Estimates, from a fitted model

# ML-estimated volume per atom [Å³]; ML-estimated coefficient of linear thermal expansion [10⁻⁶/K]
CaIr0.16Pt0.84O3, 11.5, 8.9
H$_2$O$_3$Zr$_2$, 10.4, 9.1
H$_6$ILiO$_7$, 9.2, 31.1
Ba$_3$CrFeO$_6$, 15.5, 11.8
C2/c HgH$_4$C$_5$S$_2$P$_3$, 15.6, 22.7
Ni$_9$Sb$_8$Zn$_7$, 16.5, 15.4
P$_7$Rh$_{12}$Sc$_2$, 13.9, 10.7
Cu3Se2H2O10, 11.7, 12.0